Surrogate-model predictions

[ML-estimated HSE06] 3C-SiC, P_C-Be_i complex (remark: shallow levels aren't counted): +3/+1 level, VBM-referenced = 1.45 eV
[ML-estimated HSE06] polar orthorhombic HfO2, Fe on Hf's site next to S on O's site: binding energy associated with Fe_Hf(-1) + S_O(+2) → Fe_Hf–S_O(+1) = 1.42 eV
[surrogate HSE06] beta-Si₃N₄, defect pair of the vanadium interstitial and the hydrogen interstitial: pairing energy ((Hᵢ–vanadiumᵢ)¹⁻ from Hᵢ¹⁻ + vanadiumᵢ⁰, energy cost of separating the pair) = 0.97 eV
[estimated r2SCAN] SiO2 (P3221), silver migration by the interstitial mechanism, α-quartz, charge +2: hopping barrier for long-range diffusion = 0.21 eV
[ML-estimated r2SCAN] Y2O3, Hf interstitial in the +2 charge state, bixbyite: migration energy = 2.15 eV
[ML-HSE06] c-BN, nearest-neighbour configuration of the Ge-on-B substitution and Ca at a site normally held by B: binding energy (positive if they attract) (Ca_B(-1) + Ge_B(-1) → Ca_B–Ge_B(-2)) = 0.11 eV
[estimated HSE06] Ge-I, Sb on Ge's site next to interstitial N: binding energy of the complex formed via Sb_Ge(+1) + N_i(+1) → Sb_Ge–N_i(+2) = -0.05 eV
[surrogate HSE06] m-ZrO2, chlorine on the oxygen site next to potassium in place of one zirconium atom (remark: shallow levels aren't counted): depth of the +4/+2 level below the CBM = 4.58 eV